{"compound": "Hf2SbAs", "space_group": "P63/mmc", "method": "ML-r2SCAN", "plasma frequency [eV]": 2.56}